Neural-network predictions for known or invented materials (not simulated directly):

We ran ML-r²SCAN on intermetallic TmNi2Mn3 (P6/mmm, no. 191) and found that its elastic constant C$_{44}$ is 65.9 GPa.
When Y2Sc2CdCuGe4 (F-43m) is calculated with ML-r²SCAN, the elastic constant C$_{44}$ is 46.2 GPa.
When Hf6Co7Ga16 (Fm-3m) is calculated with ML-r²SCAN, the elastic constant C$_{44}$ is 94.6 GPa.
We ran ML-r²SCAN on intermetallic LiTiAl$_{2}$ (I4/mmm) and found that its elastic constant C$_{44}$ is 78.9 GPa.
When C$_{18}$Ba$_{16}$CoN$_{6}$O$_{2}$Se$_{2}$ (P$\bar{1}$) is calculated with ML-r2SCAN+rVV10, the elastic constant C$_{44}$ is 18.9 GPa.
We ran ML-r²SCAN on BaSr$_{2}$Al$_{3}$Ga$_{6}$Pd$_{3}$ (Pmm2) and found that its elastic constant C$_{44}$ is 37.3 GPa.
When intermetallic Sr$_{2}$Au$_{3}$Zn$_{4}$Al (P$\bar{4}$m2) is calculated with ML-r²SCAN, the elastic constant C$_{44}$ is 25.2 GPa.
When the hafnium vanadium phosphide Hf$_{3}$V$_{3}$P$_{4}$ (P3$_{1}$) is calculated with ML-r²SCAN, the elastic constant C$_{44}$ is 126.9 GPa.
We ran ML-r2SCAN+U on NaCo(SO4)(OH) (No. 14) and found that its elastic constant C$_{44}$ is 31.0 GPa.
We ran ML-r2SCAN+rVV10 on SeSb$_{3}$ (Cmm2) and found that its elastic constant C$_{44}$ is 11.2 GPa.
When Ag3GaAl4 (Pmn21) is calculated with ML-r²SCAN, the elastic constant C$_{44}$ is 27.9 GPa.
We ran ML-r²SCAN on Sr$_{2}$Zn$_{4}$SGe$_{3}$ (P$\bar{4}$m2) and found that its elastic constant C$_{44}$ is 35.7 GPa.